# Output of a DFT surrogate for materials that may not exist

[ML-r²SCAN] largely disordered ZrW/a-ZrO2 gate stack, with 4.5 O/nm² at the interface (remark: a learned potential made the glass; this method failed a lab check): effective work function = 3.7 eV
[ML-r²SCAN] AlZr/a-HfSiO4 gate stack (remark: a learned potential made the glass; this method failed a lab check): effective work function = 3.9 eV
[ML-r²SCAN] Ir3Ni/a-ZrO2 gate stack, with 4.5 O/nm² at the interface (remark: a learned potential made the glass; this method failed a lab check): effective work function = 5.3 eV
[ML-r²SCAN] Lu3Sr/a-HfO2 gate stack (remark: a learned potential made the glass; this method failed a lab check): effective work function = 3.2 eV
[ML-r²SCAN] Cd3Cr/a-Al2O3 gate stack (remark: a learned potential made the glass; this method failed a lab check): effective work function = 3.9 eV
[ML-r²SCAN] RuY/a-Al2O3 gate stack, with 4.5 O/nm² at the interface (remark: a learned potential made the glass; this method failed a lab check): effective work function = 3.4 eV
[ML-r²SCAN] In3Ti/a-SiO2 gate stack (remark: a learned potential made the glass; this method failed a lab check): effective work function = 4.1 eV
[ML-r²SCAN] crystalline Mo3YN4/a-HfO2 gate stack (remark: a learned potential made the glass; this method failed a lab check): effective work function = 3.7 eV
[ML-r²SCAN] crystalline NiRh on amorphous HfO2 (remark: a learned potential made the glass; this method failed a lab check): effective work function = 4.8 eV
[ML-r²SCAN] crystalline Tc/a-ZrO2 gate stack (remark: a learned potential made the glass; this method failed a lab check): effective work function = 4.2 eV
[ML-r²SCAN] crystalline V3ZrN4/a-ZrO2 gate stack, with 2 O/nm² at the interface (remark: a learned potential made the glass; this method failed a lab check): effective work function = 4.1 eV
[ML-r²SCAN] Os3Lu/a-ZrO2 gate stack (remark: a learned potential made the glass; this method failed a lab check): effective work function = 3.9 eV
[ML-r²SCAN] crystalline ScTiN2/a-ZrO2 gate stack (remark: a learned potential made the glass; this method failed a lab check): effective work function = 3.7 eV
[ML-r²SCAN] Ni3Tc/a-HfO2 gate stack, with 2 O/nm² at the interface (remark: a learned potential made the glass; this method failed a lab check): effective work function = 4.7 eV
[ML-r²SCAN] Ta3Cd/a-SiO2 gate stack (remark: a learned potential made the glass; this method failed a lab check): effective work function = 3.8 eV
[ML-r²SCAN] Ba3Co/a-ZrO2 gate stack, with 4.5 O/nm² at the interface (remark: a learned potential made the glass; this method failed a lab check): effective work function = 3.4 eV
[ML-r²SCAN] crystalline Ti3ZrC4/a-HfO2 gate stack (remark: a learned potential made the glass; this method failed a lab check): effective work function = 4.7 eV
[ML-r²SCAN] crystalline SbW on amorphous ZrO2 with 4.5 O/nm² between them (remark: a learned potential made the glass; this method failed a lab check): effective work function = 4.5 eV
[ML-r²SCAN] IrCu/a-ZrO2 gate stack (remark: a learned potential made the glass; this method failed a lab check): effective work function = 4.4 eV
[ML-r²SCAN] crystalline Ta3ScN4/a-Al2O3 gate stack (remark: a learned potential made the glass; this method failed a lab check): effective work function = 4.4 eV
[ML-r²SCAN] Tl3V/a-Al2O3 gate stack (remark: a learned potential made the glass; this method failed a lab check): effective work function = 3.8 eV
[ML-r²SCAN] CoSi3 on amorphous SiO2 (remark: a learned potential made the glass; this method failed a lab check): effective work function = 4.3 eV
[ML-r²SCAN] NiV/a-HfO2 gate stack (remark: a learned potential made the glass; this method failed a lab check): effective work function = 4.0 eV
[ML-r²SCAN] Ni3V/a-Al2O3 gate stack, with 7 O/nm² at the interface (remark: a learned potential made the glass; this method failed a lab check): effective work function = 5.5 eV
[ML-r²SCAN] HfSi on amorphous HfO2 with 4.5 O/nm² between them (remark: a learned potential made the glass; this method failed a lab check): effective work function = 3.9 eV
[ML-r²SCAN] InTi/a-ZrO2 gate stack, with 4.5 O/nm² at the interface (remark: a learned potential made the glass; this method failed a lab check): effective work function = 3.8 eV
[ML-r²SCAN] MgNi/a-SiO2 gate stack (remark: a learned potential made the glass; this method failed a lab check): effective work function = 3.4 eV
[ML-r²SCAN] GaV/a-HfSiO4 gate stack (remark: a learned potential made the glass; this method failed a lab check): effective work function = 4.4 eV
[ML-r²SCAN] TaW/a-Al2O3 gate stack (remark: a learned potential made the glass; this method failed a lab check): effective work function = 3.9 eV
[ML-r²SCAN] crystalline Sc3NbN4/a-HfO2 gate stack, with 4.5 O/nm² at the interface (remark: a learned potential made the glass; this method failed a lab check): effective work function = 4.6 eV
[ML-r²SCAN] crystalline MoRe/a-HfO2 gate stack, with 4.5 O/nm² at the interface (remark: a learned potential made the glass; this method failed a lab check): effective work function = 4.6 eV
[ML-r²SCAN] RhPb on amorphous HfO2 with 4.5 O/nm² between them (remark: a learned potential made the glass; this method failed a lab check): effective work function = 5.1 eV